Estimates, from a fitted model

Columns: ML-estimated mean atomic volume [Å³]; ML-estimated incompressibility [gigapascals]; ML-estimated melting point [K]; ML-estimated thermal conductivity [W/mK]; ML-estimated formation enthalpy [eV/atom]
CdTe2I (P21/c) 34.8, 21.7, 780, 0.63, -0.32
Sr5Re3NO18 (P63cm, No. 185) 14.14, 67, 1300, 1.6, -2.35
Cs4MnP2S8 30.7, 18.7, 1000, 0.78, -1.15
rubidium cerium bromide Rb3CeBr6 40.4, 14.2, 940, 0.65, -2.12
potassium barium hydride KBa6H6 29.2, 17.3, 870, 10, -0.43
KErS2O6 15.17, 37.8, 1000, 1.8, -2.28
CsEu5GeI2O8 19.72, 64, 1700, 2.0, -2.81
O13H14Cl2CoP2 9.98, 29.4, 530, 1.5, -1.32
Fe2Si2O7 11.01, 125, 1500, 7.5, -2.46
CsCrSeClO5 19.18, 22.0, 870, 1.6, -1.53
Sr3CdPtO5.4S0.6 15.28, 101, 1600, 1.4, -2.28
gadolinium magnesium gallium sulfide Gd3MgGaS7 21.3, 69, 1600, 1.2, -1.93
CuH3C5N2IO2 (Pbcm, No. 57) 13.68, 13.4, 580, 1.9, -0.17
NiRh2 12.96, 239, 1800, 80, 0.02
Si3P3MnH13AsO6 12.27, 22.9, 570, 2.0, -0.95
SmNiIn intermetallic (Pnma, No. 62) 21.0, 81, 1400, 11, -0.52